Approximate values: calculated results with some random noise added.

The value we adopt for the approximate r2SCAN E_seg (relative to bulk Si0.75Ge0.25) of Pb in place of Ge or Si at the interface of Si0.75Ge0.25 on Si(001) (1.69×10¹⁴ per cm²) (remark: the alloy is an ordered stand-in) is about 0.08 eV.
System: the Be–Mn complex (Be(Ga)–Mn(Ga)) in GaN; functional: approximate HSE06; binding energy Eb (EF at the VBM, positive = bound): 0.4 eV.
Evaluating the electron barrier height shift for B for Si in plane 4 (site 4, with 4 Si as neighbours) at a contact of amorphous Ti0.50Si0.50 on Si, sample 14 with approximate r2SCAN (VASP, relaxed, k points: 4) gives about 0.64 eV.
The approximate r2SCAN functional places the lowest site segregation energy ΔE_seg for the Au(Al) alloy at 700 K at -0.4 eV.
With exchange and correlation described by approximate r2SCAN+rVV10 with HSE06 band edges, the valence band offset Ev(ZnS) − Ev(Ca3SiO) for a film of cubic ZnS(110) on orthorhombic Ca3SiO(001) is about -2.07 eV.
Here the binding energy Eb (In(Ga)^{0} + Si(Ga)^{+1} ⇌ (In(Ga)-Si(Ga))^{+1}, positive = bound) for the In–Si complex (In(Ga)–Si(Ga)) in β-Ga2O3 is given by approximate r2SCAN as 0.0 eV.
When the Y–H complex (Y(Zr)–H(i)) in ZrSiO4 (I4_1/amd, tetragonal) is treated with approximate HSE06, the (0/-2) thermodynamic transition level below the conduction band edge is about 1.8 eV.
For the Cl–vacancy complex (Cl(O)–V(O)) in baddeleyite (ZrO2), approximate HSE06 gives the binding energy Eb (Cl(O)^{+1} + V(O)^{+1} ⇌ (Cl(O)-V(O))^{+2}, positive = bound) as 0.4 eV.
For reference, the approximate r2SCAN 3D migration energy barrier Em for Pt(i) diffusion in Y2O3 (Ia-3, cubic, bixbyite, charge state 0) is about 1.5 eV.
Next is Si-site Sn at the junction of amorphous Ti0.62Si0.38 with Si (sample no. 2, layer 1, site no. 1, local environment: 2 Ti, 5 Si), where approximate r2SCAN (VASP, unrelaxed, k points: 2, spin orbit: False) puts the electron barrier height shift at about 0.10 eV.
According to approximate HSE06, the 3D migration energy barrier Em for migration of the As(C)–V(C) pair in C (Fd-3m, cubic, diamond-cubic, charge state -1) (remark: r2SCAN's barrier changed by -0.77 eV from the smaller supercell to the larger, so it may not be converged in the cell's size) equals about 9.14 eV.
For MoTe2 on phosphorene, approximate r2SCAN+rVV10 with HSE06 band edges gives the conduction band offset Ec(MoTe2) − Ec(phosphorene) as 0.16 eV.
